Neural-network predictions (not first-principles results)

[ML-r2SCAN+rVV10 with HSE06 band edges] Ge(110)/Li3PO4(101): valence offset (film less substrate) = 3.95 eV
[ML-r2SCAN+rVV10 with HSE06 band edges] P42/mnm MgF2(110) on P63/mmc AgAlO2(10-10): valence offset (film less substrate) = -4.50 eV
[ML-r2SCAN+rVV10 with HSE06 band edges] KPrS2(10-11)/BaPdS2(110) (remark: 4f levels left out): valence offset (film less substrate) = -0.95 eV
[ML-r2SCAN+rVV10 with HSE06 band edges] CaF2(111)/Ca4Al6O13(100): valence offset (film less substrate) = -2.51 eV
[ML-r2SCAN+rVV10 with HSE06 band edges] In4Sn3O12(001)/SnSe(100) (Pnma), fit 2: valence offset (film less substrate) = -2.96 eV
[ML-r2SCAN+rVV10 with HSE06 band edges] La2Hf2O7(110)/Si(110), fit 2: valence offset (film less substrate) = -3.16 eV
[ML-r2SCAN+rVV10 with HSE06 band edges] Pnma GeSe(100) on F-43m ScPdSb(110): valence offset (film less substrate) = -0.99 eV
[ML-r2SCAN+rVV10 with HSE06 band edges] MgO(100)/SrBi2Ta2O9(100): valence offset (film less substrate) = 0.38 eV
[ML-r2SCAN+rVV10 with HSE06 band edges] ZrSiO4(100)/YPtSb(110): valence offset (film less substrate) = -4.89 eV
[ML-r2SCAN+rVV10 with HSE06 band edges] CaO2(001)/BaSnO3(110), fit 2: valence offset (film less substrate) = 1.12 eV
[ML-r2SCAN+rVV10 with HSE06 band edges] RuTe2(110)/CuInS2(110): valence offset (film less substrate) = -0.20 eV
[ML-r2SCAN+rVV10 with HSE06 band edges] Sr2Ge(100)/Te(10-10): valence offset (film less substrate) = -0.10 eV
[ML-r2SCAN+rVV10 with HSE06 band edges] Li3As(0001)/GaS(0001): valence offset (film less substrate) = 2.10 eV
[ML-r2SCAN+rVV10 with HSE06 band edges] Cu2SiS3(010)/La2Si2O7(011): valence offset (film less substrate) = 1.95 eV
[ML-r2SCAN+rVV10 with HSE06 band edges] SiC(110) (F-43m)/BaF2(111): valence offset (film less substrate) = 5.02 eV
[ML-r2SCAN+rVV10 with HSE06 band edges] B4C(010)/ZnSnP2(100): valence offset (film less substrate) = -1.03 eV
[ML-r2SCAN+rVV10 with HSE06 band edges] Ga3PO7(11-20)/SnO2(110), fit 2: valence offset (film less substrate) = -0.16 eV
[ML-r2SCAN+rVV10 with HSE06 band edges] AlP(110)/rhombohedral Al2O3(0001): valence offset (film less substrate) = 2.70 eV
[ML-r2SCAN+rVV10 with HSE06 band edges] Na2O(110)/BaNb2O6(010): valence offset (film less substrate) = 1.34 eV
[ML-r2SCAN+rVV10 with HSE06 band edges] InSb(110)/ScAlN2(110) [wurtzite (10-10)]: valence offset (film less substrate) = 1.92 eV
[ML-r2SCAN+rVV10 with HSE06 band edges] FeAs2(010)/K2PtCl4(001): valence offset (film less substrate) = -0.19 eV
[ML-r2SCAN+rVV10 with HSE06 band edges] MgCl2(0001)/SrCuAs(0001): valence offset (film less substrate) = -6.77 eV
[ML-r2SCAN+rVV10 with HSE06 band edges] Mg2Ge(110)/LiZnP(110): valence offset (film less substrate) = 0.75 eV
[ML-r2SCAN+rVV10 with HSE06 band edges] orthorhombic BaTiO3(010)/GeSb2Te4(0001): valence offset (film less substrate) = -2.40 eV
[ML-r2SCAN+rVV10 with HSE06 band edges] PbBr2(100)/AgGaTe2(101): valence offset (film less substrate) = -2.08 eV
[ML-r2SCAN+rVV10 with HSE06 band edges] HgI2(001)/PtO2(100), fit 2: valence offset (film less substrate) = 0.53 eV
[ML-r2SCAN+rVV10 with HSE06 band edges] Ga2AsP(112) [zincblende (110)]/trigonal SiO2(10-11), fit 2: valence offset (film less substrate) = 3.59 eV
[ML-r2SCAN+rVV10 with HSE06 band edges] MgF2(101)/rhombohedral LaAlO3(10-11), fit 2: valence offset (film less substrate) = -2.70 eV
[ML-r2SCAN+rVV10 with HSE06 band edges] I-42m Ag2ZnSnS4(103) on I4/mcm KN3(001): valence offset (film less substrate) = 1.24 eV
[ML-r2SCAN+rVV10 with HSE06 band edges] ScAlN2(100) [wurtzite (11-20)]/MgO(100): valence offset (film less substrate) = 2.28 eV
[ML-r2SCAN+rVV10 with HSE06 band edges] MgO(100)/CdTe(110): valence offset (film less substrate) = -1.07 eV
[ML-r2SCAN+rVV10 with HSE06 band edges] Fm-3m Cs2GeF6(111) on R-3m CdCl2(0001): valence offset (film less substrate) = -0.83 eV